| crystal | space group | method | elastic constant (C66) [GPa] |
|---|---|---|---|
| Mg₂ScMn₆O₁₃ | C2, monoclinic | ML-r²SCAN+U | 62.3 |
| La₂(SeO₄)₃ | C2/c, monoclinic | ML-r2SCAN | 24.6 |
| Ti₂Pd₂Zn₃ | C2/m, monoclinic | ML-r2SCAN | 64.6 |
| FeSiWO₆ | P4₂nm, tetragonal | ML-r²SCAN+U | 223.6 |